Machine-learning estimates, not calculations

- HfZrO4 (space group Pc), vacant Zr site directly beside Cd occupying one Zr site, an ordered alloy: estimated HSE06 binding energy (positive if they attract) (Cd_Zr(-2) + v_Zr(-2) → Cd_Zr–v_Zr(-4)) -0.07 eV
- zinc-blende ZnS (space group F-43m), Br_S-In_Zn complex: surrogate HSE06 pair binding energy (Br_S(+1) + In_Zn(+1) → Br_S–In_Zn(+2)) -0.49 eV
- α-quartz SiO2, substitutional C on the Si site paired with an extra Cr atom between lattice sites at nearest-neighbour distance: estimated HSE06 binding energy (Fermi level at the conduction band's bottom) 2.39 eV
- 4H-SiC, Se on C's site next to interstitial F: ML-estimated HSE06 binding energy for Se_C(0) + F_i(-1) → Se_C–F_i(-1) 0.45 eV
- wurtzite BeO, Ga_Be-Hf_Be pair: surrogate HSE06 binding energy, neutral complex from neutral partners 2.14 eV
- germanium, Al_Ge substitution next to substitutional In on the Ge sublattice: ML-estimated HSE06 complex binding energy with E_F at mid-gap -0.64 eV
- beta-Ga2O3 (space group C2/m), complex of the Be_i defect and Sr substituting for Ga at nearest-neighbour separation: ML-HSE06 neutral-state association energy 4.19 eV
- wurtzite ZnO (space group P63mc), Ag-on-Zn substitution paired with Ni at an interstitial site at nearest-neighbour distance: ML-predicted HSE06 binding energy in the neutral charge state 2.17 eV